{"formula": "amorphous Co63Fe14Hf7B16", "xc": "ML-r2SCAN", "remark": "a learned potential made the glass; the modulus is about 15% above a fully relaxed glass's", "E-modulus [GPa]": 168}
{"formula": "amorphous Si57C16H19N8 at 2.044 g/cm³", "xc": "ML-r2SCAN+rVV10", "remark": "a learned potential made the glass", "E-modulus [GPa]": 92}
{"formula": "amorphous Al0.63Si0.37O0.707N0.652", "xc": "ML-r2SCAN+rVV10", "remark": "a learned potential made the glass", "E-modulus [GPa]": 188}
{"formula": "amorphous Ge62As16S22", "xc": "ML-r2SCAN+rVV10", "remark": "a learned potential made the glass", "E-modulus [GPa]": 58}
{"formula": "amorphous Fe71Ta16Si7B6", "xc": "ML-r2SCAN", "remark": "a learned potential made the glass; the modulus is about 15% above a fully relaxed glass's", "E-modulus [GPa]": 156}
{"formula": "amorphous Mo62Ir38", "xc": "ML-r2SCAN", "remark": "a learned potential made the glass; the modulus is about 15% above a fully relaxed glass's", "E-modulus [GPa]": 196}
{"formula": "amorphous Ge22Si21As10S47", "xc": "ML-r2SCAN+rVV10", "remark": "a learned potential made the glass", "E-modulus [GPa]": 23.6}
{"formula": "amorphous 38.7In2O3·54SiO2·7.3P2O5", "xc": "ML-r2SCAN+rVV10", "remark": "a learned potential made the glass", "E-modulus [GPa]": 82}